Estimates for ideal, clean interfaces

When Pm-3m BaSnO3(100) on I-42d MgGeAs2(001) is calculated with ML-predicted r2SCAN+rVV10, the ideal work of separation is 1.8 J m-2.

We ran ML-predicted r2SCAN+rVV10 on Ni3B(010) [Pnma] deposited on BaTe3(100) [P-42_1m] (remark: this method failed a lab check: work of separation) and found that its ideal work of separation is 2.7 J m-2.

We ran ML-predicted r2SCAN+rVV10 on LuPd(100) [Pm-3m] deposited on RbCl(100) [Fm-3m] (remark: this method failed a lab check: work of separation) and found that its ideal work of separation is 0.4 J m-2.

We ran ML-predicted r2SCAN+rVV10 on Pm-3m LaMg(100) on P-43m Cu3VSe4(100) (remark: this method failed a lab check: work of separation) and found that its ideal work of separation is 2.2 J m-2.

When Ni3S2(21-31) [R32] deposited on La2O2Te(103) [I4/mmm] is calculated with ML-predicted r2SCAN+rVV10 (remark: this method failed a lab check: work of separation), the ideal work of separation is 0.7 J m-2.

When Fd-3m ScNi2(111) on P6/mmm SrAg5(0001) is calculated with ML-predicted r2SCAN+rVV10, the ideal work of separation is 2.7 J m-2.

When Sb(0001) bonded to BaO-terminated cubic perovskite-type BaTiO3(001) is calculated with ML-predicted r2SCAN+rVV10 (remark: this method failed a lab check: a work of adhesion's change between two substrates), the ideal work of separation is 0.4 J m-2.

When BaSe3(100) [P-42_1m] deposited on KYS2(10-11) [R-3m] is calculated with ML-predicted r2SCAN+rVV10, the ideal work of separation is 0.8 J m-2.

We ran ML-predicted r2SCAN+rVV10 on I4/mmm TiAl3(001) on R-3 Pd20Te7(01-12) and found that its ideal work of separation is 3.7 J m-2.

We ran ML-predicted r2SCAN+rVV10 on CaTi2O4(010) [Cmcm] deposited on CuAu(110) [P4/mmm] and found that its ideal work of separation is 2.1 J m-2.

When CdTe(110) [F-43m] deposited on AgScO2(01-12) [R-3m] is calculated with ML-predicted r2SCAN+rVV10, the ideal work of separation is 0.6 J m-2.

We ran ML-predicted r2SCAN+rVV10 on Fm-3m Rb2S(110) on Pnma CaSnO3(001) and found that its ideal work of separation is 0.9 J m-2.

We ran ML-predicted r2SCAN+rVV10 on Pnma CoB(210) on Im-3m Mo(110) and found that its ideal work of separation is 5.2 J m-2.

When Mo2N(001) [I4_1/amd] deposited on SrNiF6(11-20) [R-3m] is calculated with ML-predicted r2SCAN+rVV10 (remark: this method failed a lab check: work of separation), the ideal work of separation is 3.5 J m-2.

We ran ML-predicted r2SCAN+rVV10 on Pna21 MgSiN2(010) on R-3m B6P(10-11) and found that its ideal work of separation is 2.4 J m-2.

When WC(10-11) [P-6m2] deposited on YSb(100) [Fm-3m] is calculated with ML-predicted r2SCAN+rVV10, the ideal work of separation is 2.1 J m-2.